a-Si0.53Y0.3Al0.17O1.28N0.32 / ML-r2SCAN (remark: a learned potential made the glass) / formation energy E_f -2.8 eV per atom
amorphous As oxynitride with 35% N / ML-r2SCAN (remark: a learned potential made the glass) / formation energy E_f -1.2 eV per atom
a-Si19Se27S54 (at.%) / ML-r²SCAN+D3 (remark: a learned potential made the glass) / formation energy E_f -0.3 eV per atom
amorphous Si37Sb15Ge7Se29S12 / ML-r²SCAN+D3 (remark: a learned potential made the glass) / formation energy E_f -0.2 eV per atom
a-Si29As8Sb11Te21Se31 (at.%) / ML-r²SCAN+D3 (remark: a learned potential made the glass) / formation energy E_f -0.1 eV per atom
a-Ge17Sb16Se67 (at.%) / ML-r²SCAN+D3 (remark: a learned potential made the glass) / formation energy E_f -0.1 eV per atom
amorphous Ge43Sr32Y25 oxide / ML-r2SCAN (remark: a learned potential made the glass) / formation energy E_f -2.9 eV per atom
amorphous Sr69Y18Si13 oxide / ML-r2SCAN (remark: a learned potential made the glass) / formation energy E_f -3.1 eV per atom
a-Ge31Si8Se35S26 (at.%) / ML-r²SCAN+D3 (remark: a learned potential made the glass) / formation energy E_f -0.3 eV per atom
amorphous As16Ge7Ga14S63 / ML-r²SCAN+D3 (remark: a learned potential made the glass) / formation energy E_f -0.3 eV per atom
amorphous Se49Y28Sc23 oxynitride with 21% N / ML-r2SCAN (remark: a learned potential made the glass) / formation energy E_f -2.3 eV per atom
a-Ge34As33Te14Se19 (at.%) / ML-r²SCAN+D3 (remark: a learned potential made the glass) / formation energy E_f 0.0 eV per atom
a-Al0.51Si0.49O0.98N0.51 / ML-r2SCAN (remark: a learned potential made the glass) / formation energy E_f -2.3 eV per atom
a-Ge16Te68S16 (at.%) / ML-r²SCAN+D3 (remark: a learned potential made the glass) / formation energy E_f 0.0 eV per atom
a-Ge25Si10Te29Se36 (at.%) / ML-r²SCAN+D3 (remark: a learned potential made the glass) / formation energy E_f -0.1 eV per atom
amorphous Sc43Mg36Si11Y10 oxide / ML-r2SCAN (remark: a learned potential made the glass) / formation energy E_f -3.3 eV per atom
amorphous Se66Sr19Ta15 oxynitride with 27% N / ML-r2SCAN (remark: a learned potential made the glass) / formation energy E_f -1.7 eV per atom
a-Si80Se6S14 (at.%) / ML-r²SCAN+D3 (remark: a learned potential made the glass) / formation energy E_f -0.3 eV per atom
a-As21Sb31Te13Se35 (at.%) / ML-r²SCAN+D3 (remark: a learned potential made the glass) / formation energy E_f 0.0 eV per atom
a-Ga29Si45Te8Se18 (at.%) / ML-r²SCAN+D3 (remark: a learned potential made the glass) / formation energy E_f -0.3 eV per atom
a-Si0.55Y0.36Al0.09O1.43N0.23 / ML-r2SCAN (remark: a learned potential made the glass) / formation energy E_f -3.0 eV per atom
amorphous Ga17Ge12S46Se25 / ML-r²SCAN+D3 (remark: a learned potential made the glass) / formation energy E_f -0.3 eV per atom
a-Si0.69Y0.25La0.06O1.44N0.27 / ML-r2SCAN (remark: a learned potential made the glass) / formation energy E_f -2.9 eV per atom
a-Ge28Se32S40 (at.%) / ML-r²SCAN+D3 (remark: a learned potential made the glass) / formation energy E_f -0.2 eV per atom
a-Ge9As27Te14Se50 (at.%) / ML-r²SCAN+D3 (remark: a learned potential made the glass) / formation energy E_f 0.0 eV per atom
a-Ge19As12Te69 (at.%) / ML-r²SCAN+D3 (remark: a learned potential made the glass) / formation energy E_f 0.1 eV per atom
amorphous Si16Ge4Se61S19 / ML-r²SCAN+D3 (remark: a learned potential made the glass) / formation energy E_f -0.2 eV per atom
amorphous Ge36Si14Se50 / ML-r²SCAN+D3 (remark: a learned potential made the glass) / formation energy E_f -0.2 eV per atom
a-Y0.52Si0.48O1.52N0.15 / ML-r2SCAN (remark: a learned potential made the glass) / formation energy E_f -3.2 eV per atom
a-Si35As20Te45 (at.%) / ML-r²SCAN+D3 (remark: a learned potential made the glass) / formation energy E_f 0.0 eV per atom
a-Al2O3–SiO2 (66.7 mol% Al2O3, 33.3 mol% SiO2) / ML-r2SCAN (remark: a learned potential made the glass) / formation energy E_f -3.1 eV per atom
a-Al2O3–MgO (66.7 mol% Al2O3, 33.3 mol% MgO) / ML-r2SCAN (remark: a learned potential made the glass) / formation energy E_f -3.1 eV per atom